Values estimated by a neural network for materials that may not exist (not calculations):

BaZn₃Se₄ (space group I4̄2m), (Ba_Zn + Zn_Ba) defect complex, charge: 0 / ML-DFT (r2SCAN) / E_f (close antisite pair): 2.39 eV
Sr₂BiFeS₅ (space group Pnma), (Sr_Bi + Bi_Sr) defect complex, charge: 0 / ML-r²SCAN+rVV10 / E_f (close antisite pair): 1.01 eV
K2Ba3Ag18 (space group P6/mmm), Ag and Ba on each other's sites, charge: 0 / ML-DFT (r2SCAN) / E_f (close antisite pair): 2.01 eV
ScPd₂Au (space group P4/mmm), (Au_Pd + Pd_Au) defect complex, charge: 0 / ML-DFT (r2SCAN) / E_f (close antisite pair): 0.38 eV
NiIn₂O₄ (space group I4₁/a), (In_Ni + Ni_In) defect complex, charge: 0 / ML-r²SCAN+U / E_f (close antisite pair): 0.74 eV
Mo₂ZrS₂ (space group P2₁/m), (Mo_Zr + Zr_Mo) defect complex, charge: 0 / ML-DFT (r2SCAN) / E_f (close antisite pair): 2.33 eV
Ho₃Al₅O₁₂ (space group Ia3̄d), (Al_Ho + Ho_Al) defect complex, charge: 0 / ML-DFT (r2SCAN) / E_f (close antisite pair): 3.50 eV
Ba3CaTi2O9 (space group C2/c), Ba and Ca on each other's sites, charge: 0 / ML-DFT (r2SCAN) / E_f (close antisite pair): 2.70 eV
lead metatantalate (PbTa₂O₆) (space group C2/c), (Pb_Ta + Ta_Pb) defect complex, charge: 0 / ML-DFT (r2SCAN) / E_f (close antisite pair): 3.44 eV
Cd₃Te₂Se (space group Cc), (Te_Cd + Cd_Te) defect complex, charge: 0 / ML-r²SCAN+rVV10 / E_f (close antisite pair): 3.94 eV
Hg2CdSe3 (space group Amm2), Cd and Hg on each other's sites, charge: 0 / ML-r²SCAN+rVV10 / E_f (close antisite pair): -0.02 eV
TeGeN₂ (space group Pna2₁), (Ge_Te + Te_Ge) defect complex, charge: 0 / ML-DFT (r2SCAN) / E_f (close antisite pair): 2.29 eV
Yb2Zr2CuSnB4 (space group Amm2), Cu and B on each other's sites, charge: 0 / ML-DFT (r2SCAN) / E_f (close antisite pair): 0.70 eV
CaFe2O4-type strontium yttrate, (Sr_Y + Y_Sr) defect complex, charge: 0 / ML-DFT (r2SCAN) / E_f (close antisite pair): 1.39 eV
Sr2Cu3 (space group P-3m1), Sr and Cu on each other's sites, charge: 0 / ML-DFT (r2SCAN) / E_f (close antisite pair): 2.43 eV
Ac₃Pt₈Au (space group R3̄m), (Ac_Au + Au_Ac) defect complex, charge: 0 / ML-DFT (r2SCAN) / E_f (close antisite pair): 3.14 eV
KCu₄P₂ (space group P4₂/mnm), (K_Cu + Cu_K) defect complex, charge: 0 / ML-DFT (r2SCAN) / E_f (close antisite pair): 3.75 eV
Sn3O3N2 (space group Cmcm), N and O on each other's sites, charge: 0 / ML-DFT (r2SCAN) / E_f (close antisite pair): 1.48 eV
AlFePd₂W₄S₁₂ (space group Pm3̄m), (Fe_Pd + Pd_Fe) defect complex, charge: 0 / ML-DFT (r2SCAN) / E_f (close antisite pair): 0.32 eV
PtAl₂O₄ (space group Ima2), (Al_Pt + Pt_Al) defect complex, charge: 0 / ML-r²SCAN+U / E_f (close antisite pair): 2.92 eV
Zr₇SiS₅ (space group Cmcm), (Zr_Si + Si_Zr) defect complex, charge: 0 / ML-DFT (r2SCAN) / E_f (close antisite pair): 3.92 eV
Zr₄Ce₂N (space group I4₁/amd), (Ce_Zr + Zr_Ce) defect complex, charge: 0 / ML-DFT (r2SCAN) / E_f (close antisite pair): 0.33 eV
SbTe (space group P3̄m1), (Sb_Te + Te_Sb) defect complex, charge: 0 / ML-r²SCAN+rVV10 / E_f (close antisite pair): 0.29 eV
Ag3Si (space group Pnma), Ag and Si on each other's sites, charge: 0 / ML-DFT (r2SCAN) / E_f (close antisite pair): 0.53 eV
Sr2BiFeO6 (space group C2/m), Fe and Bi on each other's sites, charge: 0 / ML-r²SCAN+U / E_f (close antisite pair): 0.81 eV
potassium strontium orthovanadate (KSrVO₄) (space group Pnma), (K_Sr + Sr_K) defect complex, charge: 0 / ML-DFT (r2SCAN) / E_f (close antisite pair): 1.05 eV
Zr₆TaIr₅ (space group Cmmm), (Ir_Ta + Ta_Ir) defect complex, charge: 0 / ML-DFT (r2SCAN) / E_f (close antisite pair): 0.03 eV
Hf4LaN4 (space group I4/m), Hf and La on each other's sites, charge: 0 / ML-DFT (r2SCAN) / E_f (close antisite pair): 1.95 eV
La₆TeO₁₂ (space group R3̄), (Te_La + La_Te) defect complex, charge: 0 / ML-DFT (r2SCAN) / E_f (close antisite pair): 2.21 eV
Pt₆AuSn (space group P4/mmm), (Au_Pt + Pt_Au) defect complex, charge: 0 / ML-DFT (r2SCAN) / E_f (close antisite pair): -0.02 eV
HfSe₅ (space group Cmcm), (Se_Hf + Hf_Se) defect complex, charge: 0 / ML-r²SCAN+rVV10 / E_f (close antisite pair): 2.81 eV
Sc₄FeCo (space group Pmn2₁), (Fe_Co + Co_Fe) defect complex, charge: 0 / ML-DFT (r2SCAN) / E_f (close antisite pair): 0.00 eV